Surrogate-model predictions

* 4H-SiC, complex of a F_Si substitution and Ti on the Si site: ML-HSE06 complex binding energy for total charge +1 0.7 eV